Neural-network predictions for known or invented materials (not simulated directly):

Q: What does ML-DFT-r2SCAN give for O16Sr2Zr7 (R-3, rhombohedral)?
A: The average linear thermal expansivity at T = 300 K is 7.4 ppm/K.